Estimates for ideal, clean interfaces

## Zr5Si3(10-10)/Cu3NbSe4(110)
ML-predicted r2SCAN+rVV10 results
remark: this method failed a lab check: work of separation
work of separation: 2.3 J/m^2

## Pm-3m LaSn3(100) on Pmc21 InGaN2(010) [wurtzite (10-10)]
ML-predicted r2SCAN+rVV10 results
remark: this method failed a lab check: work of separation
work of separation: 1.9 J/m^2